Rough figures, taken from calculations and perturbed at random.

Modelling VIr3 deposited on c-BN (110) (remark: this method failed its lab check) with approximate r2SCAN with HSE06 band edges, one finds that the n-type Schottky barrier is about 3.22 eV.
Approximate r2SCAN with HSE06 band edges n-type Schottky barrier for HfNi2Ga on GaAs(110) (remark: this method failed its lab check): about 1.09 eV.
Estimated n-type Schottky barrier for Pd2B deposited on InGaAs2 (001) (remark: this method failed its lab check) (approximate r2SCAN with HSE06 band edges): -0.06 eV.
Turning to NbIr (110) deposited on FeSi (100) (remark: this method failed a lab check: a barrier's change between two metals on one substrate), the approximate r2SCAN+rVV10 with HSE06 band edges n-type Schottky barrier amounts to about 0.54 eV.
Modelling Ta2C deposited on diamond (100) (remark: this method failed its lab check) with approximate r2SCAN with HSE06 band edges, one finds that the n-type Schottky barrier is about 3.7 eV.
For P6/mmm HfB2(0001) on P-3m1 SrMg2Bi2(0001) (remark: this method failed a lab check: a barrier's change between two metals on one substrate), we find the approximate r2SCAN+rVV10 with HSE06 band edges n-type Schottky barrier to be about -0.43 eV.
The entry for NiB (010) deposited on ZnGa2S4 (100) (remark: this method failed a lab check: a barrier's change between two metals on one substrate) records the approximate r2SCAN+rVV10 with HSE06 band edges n-type Schottky barrier as 2.07 eV.
Turning to CrB4 (101) deposited on SrZnF4 (001) (remark: this method failed a lab check: a barrier's change between two metals on one substrate), the approximate r2SCAN+rVV10 with HSE06 band edges n-type Schottky barrier amounts to 1.90 eV.
What does approximate r2SCAN+rVV10 with HSE06 band edges give for the n-type Schottky barrier of Ni3Sn4 (100) deposited on hexagonal GaN (10-10) (remark: this method failed a lab check: a barrier's change between two metals on one substrate)? 1.58 eV.
Within the approximate r2SCAN+rVV10 with HSE06 band edges approximation, the n-type Schottky barrier for WSi2 (001) deposited on InGaN2 (010) [wurtzite (10-10)] (remark: this method failed a lab check: a barrier's change between two metals on one substrate) takes the value -0.36 eV.
Using approximate r2SCAN+rVV10 with HSE06 band edges, we find that the n-type Schottky barrier for TiSe2/BiOI monolayer (remark: this method failed a lab check: a barrier's change between two contacts, against spectra) is about 0.6 eV.
We report the approximate r2SCAN+rVV10 with HSE06 band edges n-type Schottky barrier for Zr3Al3C5 (0001) deposited on KMgF3 (100) (remark: this method failed a lab check: a barrier's change between two metals on one substrate) as 1.93 eV.
Applied to W (100)/InSe monolayer (remark: the sheet didn't stay whole; this method failed a lab check: a barrier's change between two contacts, against spectra), approximate r2SCAN+rVV10 with HSE06 band edges gives the n-type Schottky barrier as about 1.03 eV.
Question: For Ni3Ge deposited on AlGaN2 (0001) (remark: this method failed its lab check), what is the n-type Schottky barrier in approximate r2SCAN with HSE06 band edges? Answer: about 1.80 eV.
According to approximate r2SCAN with HSE06 band edges, the n-type Schottky barrier for PtGe on β-Ga2O3(001) (remark: this method failed its lab check) equals 1.0 eV.
The n-type Schottky barrier obtained with approximate r2SCAN+rVV10 with HSE06 band edges for V (110) deposited on MgGeO3 (11-1) (remark: this method failed a lab check: a barrier's change between two metals on one substrate) is about 0.65 eV.
